Estimated by a model fitted to DFT

monoclinic HfO2, S at an O site paired with a Fe interstitial by ML-predicted HSE06 -> fixed-charge binding energy for S_O(+2) + Fe_i(+2) → S_O–Fe_i(+4) -0.22 eV
3C-SiC (space group F-43m), substitutional Ca on the C site and Sc occupying one C site on neighbouring sites by ML-HSE06 (remark: shallow levels aren't counted) -> ε(+1/0) measured down from the conduction band edge 0.88 eV
In2O3, interstitially diffusing Hf in charge state +2, bixbyite by ML-estimated r2SCAN -> rate-limiting migration barrier 1.9 eV
silicon, B interstitial in the +3 charge state by ML-HSE06 -> migration energy 0.64 eV